ML estimates (not first-principles results):

amorphous Ge6Sb9Te29S56 by ML-r2SCAN+D3 (remark: a learned potential made the glass) → predicted gap without tail states 1.37 eV
amorphous Ge3As18Se79 by ML-HSE06 (remark: a learned potential made the glass) → predicted gap without tail states 2.19 eV
amorphous Sb16Te84 by ML-HSE06 (remark: a learned potential made the glass) → predicted gap without tail states 1.05 eV
amorphous As29Sb27Te44 by ML-r2SCAN+D3 (remark: a learned potential made the glass) → predicted gap without tail states 0.98 eV
melt-quenched amorphous Si-La-Sc-O-N (cation ratio Si:La:Sc = 87:10:3, N/(N+O) = 0.09) by ML-r2SCAN (remark: a learned potential made the glass) → predicted gap with tail states 3.80 eV
amorphous Ge29As15Sb56 by ML-r2SCAN+D3 (remark: a learned potential made the glass) → predicted gap without tail states 1.06 eV
amorphous As39Se61 by ML-HSE06 (remark: a learned potential made the glass) → predicted gap without tail states 2.19 eV
amorphous (La2O3)0.629(SiO2)0.276(Al2O3)0.095 by ML-HSE06 (remark: a learned potential made the glass) → predicted gap with tail states 5.14 eV